A fitted model's guesses for known or invented materials:

According to ML-r2SCAN, La4InGa3 (R-3m) has a shear elastic modulus of 24.9 GPa.
At the ML-r2SCAN level, In4NbTi (#216) shows a shear elastic modulus of 44.0 GPa.
At the ML-r2SCAN+rVV10 level, ZnY6As2Te3 (#12) shows a shear elastic modulus of 42.1 GPa.
According to ML-r2SCAN, Ru3Co3Ga8ScCa (#65) has a shear elastic modulus of 70 GPa.
At the ML-r2SCAN level, AgCuLi3O3 (#15) shows a shear elastic modulus of 38.0 GPa.
According to ML-r2SCAN, Ni7InAl2TiSc2 (#85) has a shear elastic modulus of 56 GPa.
According to ML-r2SCAN, RbMo3Se3 (P63/m) has a shear elastic modulus of 19.3 GPa.
According to ML-r2SCAN, Li2Bi3Se (#164) has a shear elastic modulus of 11.8 GPa.
At the ML-r2SCAN level, Cs2O2 (cesium peroxide) (#71) shows a shear elastic modulus of 8.1 GPa.
At the ML-r2SCAN level, PtRhAl (#63) shows a shear elastic modulus of 89 GPa.
According to ML-r2SCAN+U, Ca4Ce4Al4Ge3ZrO24 (#146) has a shear elastic modulus of 97 GPa.
According to ML-r2SCAN, CsK2BO3 (Pmmn) has a shear elastic modulus of 13.7 GPa.
According to ML-r2SCAN+rVV10, CuH3C8N2ClO4 (P-1) has a shear elastic modulus of 8.9 GPa.
At the ML-r2SCAN+rVV10 level, Tm2GeTe (R-3m) shows a shear elastic modulus of 46.7 GPa.
At the ML-r2SCAN level, Al12Ni7La2 (#174) shows a shear elastic modulus of 61 GPa.
According to ML-r2SCAN, PdCd2F6 (#162) has a shear elastic modulus of 23.2 GPa.
According to ML-r2SCAN, Hg4Cd2Zr4Hf2C5 (#187) has a shear elastic modulus of 57 GPa.
According to ML-r2SCAN, Sr5Th3Ge6 (P1) has a shear elastic modulus of 30.9 GPa.
At the ML-r2SCAN level, GaGe4NSe4 (P2/c) shows a shear elastic modulus of 14.2 GPa.
According to ML-r2SCAN, FeBaO2 (#123) has a shear elastic modulus of 57 GPa.
At the ML-r2SCAN level, PdCa3Si3 (#5) shows a shear elastic modulus of 37.1 GPa.
According to ML-r2SCAN, PdRuSc4 (#123) has a shear elastic modulus of 42.0 GPa.
According to ML-r2SCAN, La4AlCu4SbRh5 (#143) has a shear elastic modulus of 25.4 GPa.
At the ML-r2SCAN level, Be3Tb6Te8S4 (#227) shows a shear elastic modulus of 30.1 GPa.